Machine-learning estimates, not calculations

Q: What does ML-predicted r²SCAN+rVV10 give for Pm-3m FeRh(110) on P63/mmc Li3P(0001) (remark: this method failed a lab check: work of separation)?
A: The work of separation per unit area is 1.24 J m⁻².

Q: What does ML-predicted r²SCAN+rVV10 give for palladium monosilicide (011) [Pnma]/Ag2BaSnS4(010) [I222] (remark: this method failed a lab check: work of separation)?
A: The work of separation per unit area is 1.04 J m⁻².

Q: What does ML-predicted r²SCAN+rVV10 give for lanthanum(0001) [P63/mmc]/ruthenium dioxide (110) [P42/mnm]?
A: The work of separation per unit area is 4.78 J m⁻².

Q: What does ML-predicted r²SCAN+rVV10 give for Fm-3m Co(100) on I4/mmm TiGa3(112)?
A: The work of separation per unit area is 3.72 J m⁻².

Q: What does ML-predicted r²SCAN+rVV10 give for lithium antimonide (111) [Fm-3m]/tin dioxide (100) [P42/mnm]?
A: The work of separation per unit area is 1.31 J m⁻².

Q: What does ML-predicted r²SCAN+rVV10 give for NbIr(110) [P4/mmm]/hafnium carbide (100) [Fm-3m]?
A: The work of separation per unit area is 3.47 J m⁻².

Q: What does ML-predicted r²SCAN+rVV10 give for I-4 Zr3Te(110) on Pm-3m LaCd(110)?
A: The work of separation per unit area is 2.49 J m⁻².

Task: estimate the ML-predicted r²SCAN+rVV10 result for P63/mmc Sr(10-10) on P63/mmc MoSe2(0001) (remark: this method failed a lab check: work of separation).
Answer: work of separation per unit area 0.97 J m⁻²